Predictions of a model fitted to DFT (not first-principles results)

PbHfO<sub>3</sub>/KNbO<sub>3</sub> heterostructure, (001) orientation, at the in-plane lattice constant of Ba<sub>0.5</sub>Pb<sub>0.5</sub>Hf<sub>0.5</sub>Ti<sub>0.5</sub>O<sub>3</sub> by an ML model of a dielectric-dependent hybrid with spin–orbit coupling (remark: this method failed a lab check) → hole barrier from the first layer into the second 0.58 eV
KNb<sub>0.5</sub>Sb<sub>0.5</sub>O<sub>3</sub>/NaTaO<sub>3</sub> heterostructure, (001) orientation, at the in-plane lattice constant of SrTiO<sub>3</sub> by an ML model of a dielectric-dependent hybrid with spin–orbit coupling (remark: this method failed a lab check) → hole barrier from the first layer into the second -0.14 eV
PbGeO<sub>3</sub>/AgTaO<sub>3</sub> heterostructure, (001) orientation, at the in-plane lattice constant of SrTiO<sub>3</sub> by an ML model of a dielectric-dependent hybrid with spin–orbit coupling (remark: this method failed a lab check) → hole barrier from the first layer into the second 0.22 eV
CaSnO<sub>3</sub>/KTa<sub>0.75</sub>Nb<sub>0.25</sub>O<sub>3</sub> heterostructure, (001) orientation, at the in-plane lattice constant of NdScO<sub>3</sub> by an ML model of a dielectric-dependent hybrid with spin–orbit coupling (remark: this method failed a lab check) → hole barrier from the first layer into the second -0.66 eV
β-Al0.75In0.25GaO3/β-Al1.25In0.5Ga0.25O3 on β-AlGaO3(010) by an ML model of a dielectric-dependent hybrid with spin–orbit coupling (remark: this method failed a lab check) → hole barrier from the first layer into the second 0.15 eV
β-Al<sub>0.5</sub>In<sub>0.25</sub>Ga<sub>1.25</sub>O<sub>3</sub>/β-Al<sub>0.75</sub>In<sub>0.25</sub>GaO<sub>3</sub> heterostructure, (010) orientation, at the in-plane lattice constant of β-Al<sub>0.75</sub>In<sub>0.5</sub>Ga<sub>0.75</sub>O<sub>3</sub> by an ML model of a dielectric-dependent hybrid with spin–orbit coupling (remark: this method failed a lab check) → hole barrier from the first layer into the second 0.08 eV
AgNbO3/Ba0.5Sr0.5HfO3 on PrScO3(001) by an ML model of a dielectric-dependent hybrid with spin–orbit coupling (remark: this method failed a lab check) → hole barrier from the first layer into the second 1.19 eV
BaSnO<sub>3</sub>/LaSc<sub>0.75</sub>Lu<sub>0.25</sub>O<sub>3</sub> heterostructure, (001) orientation, at the in-plane lattice constant of KNb<sub>0.75</sub>Sb<sub>0.25</sub>O<sub>3</sub> by an ML model of a dielectric-dependent hybrid with spin–orbit coupling (remark: this method failed a lab check) → hole barrier from the first layer into the second -1.02 eV
SrHfO<sub>3</sub>/PbZr<sub>0.75</sub>Sn<sub>0.25</sub>O<sub>3</sub> heterostructure, (001) orientation, at the in-plane lattice constant of LaYO<sub>3</sub> by an ML model of a dielectric-dependent hybrid with spin–orbit coupling (remark: this method failed a lab check) → hole barrier from the first layer into the second -0.99 eV
AgNbO<sub>3</sub>/SrZr<sub>0.75</sub>Sn<sub>0.25</sub>O<sub>3</sub> heterostructure, (001) orientation, at the in-plane lattice constant of SrTiO<sub>3</sub> by an ML model of a dielectric-dependent hybrid with spin–orbit coupling (remark: this method failed a lab check) → hole barrier from the first layer into the second 1.39 eV
K0.5Ag0.5TaO3/LaAl0.5Ga0.5O3 on SrHf0.75Sn0.25O3(001) by an ML model of a dielectric-dependent hybrid with spin–orbit coupling (remark: this method failed a lab check) → hole barrier from the first layer into the second 0.10 eV
PbTiO3/KTa0.75Nb0.25O3 on PrScO3(001) by an ML model of a dielectric-dependent hybrid with spin–orbit coupling (remark: this method failed a lab check) → hole barrier from the first layer into the second 1.04 eV